Machine-learning estimates, not calculations

| Crystal | Theory | Remark | Result |
|---|---|---|---|
| W2B(001) (I4/mcm)/LaRu2(100) (Fd-3m) interface | ML-r2SCAN+rVV10 | - | work of interfacial separation 4.7 J m⁻² |
| R-3m KErTe2(10-14) on Cc Cu2SiSe3(010) | ML-r2SCAN+rVV10 | - | work of interfacial separation 0.5 J m⁻² |
| W(110) on BaF2(110) (fluorite structure) | ML-r2SCAN+rVV10 | this method failed a lab check: a work of adhesion's change between two substrates | work of separation (WoS) 0.6 J m⁻² |
| Cu(110) (Fm-3m)/FeSn(10-10) (P6/mmm) interface | ML-r2SCAN+rVV10 | - | work of interfacial separation 2.4 J m⁻² |
| TiSi2(010) (Cmcm)/CaF2(110) (Fm-3m) interface | ML-r2SCAN+rVV10 | this method failed a lab check: work of separation | work of interfacial separation 0.9 J m⁻² |
| WP2(010) (Cmc21)/Ba2PbO4(112) (I4/mmm) interface | ML-r2SCAN+rVV10 | this method failed a lab check: work of separation | work of interfacial separation 1.5 J m⁻² |
| CoSn2(101) (I4/mcm)/NdCd(100) (Pm-3m) interface | ML-r2SCAN+rVV10 | - | work of interfacial separation 2.5 J m⁻² |
| Cu(111) (Fm-3m)/KTbS2(10-11) (R-3m) interface | ML-r2SCAN+rVV10 | this method failed a lab check: work of separation | work of interfacial separation 0.9 J m⁻² |
| ZrO2(110) (Fm-3m)/In4Sn3O12(001) (P-1) interface | ML-r2SCAN+rVV10 | - | work of interfacial separation 1.8 J m⁻² |
| Pm-3m LuMg(110) on Fddd TiGe2(111) | ML-r2SCAN+rVV10 | - | work of interfacial separation 2.7 J m⁻² |
| Hf2S(0001) (P63/mmc)/SiSe2(110) (Ibam) interface | ML-r2SCAN+rVV10 | this method failed a lab check: work of separation | work of interfacial separation 2.1 J m⁻² |
| Y2BiO2(001) (I4/mmm)/CuAl(001) (C2/m) interface | ML-r2SCAN+rVV10 | - | work of interfacial separation 2.6 J m⁻² |